{"formula": "BaAl3MnN3", "sg": "P-6m2", "xc": "ML-DFT-r2SCAN", "N(EF) [per eV per atom]": 0.166}
{"formula": "Rh₆In₄DyPr", "sg": "P4/mmm", "xc": "ML-DFT-r2SCAN", "N(EF) [per eV per atom]": 0.343}